Machine-learning estimates, not calculations

We ran ML-predicted r2SCAN+rVV10 on Pmmn RuB2(100) on P63mc GaN(0001)A (remark: this method failed a lab check: work of separation) and found that its work of separation is 2.97 J/m².